Surrogate-model predictions for real and hypothetical materials.

We ran ML-r2SCAN meta-GGA on RaAu (P6$_{3}$/mmc) and found that its interband contribution to ε$_{2}$ at 2 eV is 6.5.